| Crystal | Theory | Remark | Result |
|---|---|---|---|
| Pmmn Cu3Al(001) on F-43m GaAs(110) | ML-r2SCAN+rVV10 | this method failed a lab check | work of interfacial separation 1.34 J/m2 |
| a-SiO$_2$/(Ge,Nd)O$_x$/a-HfO$_2$ (Ge:Nd = 50:50 in the interlayer) | ML-r²SCAN | a learned potential made the glass; this method failed a lab check; the HfO2 is largely crystalline | threshold voltage shift ΔV$_{th}$ -0.316 V |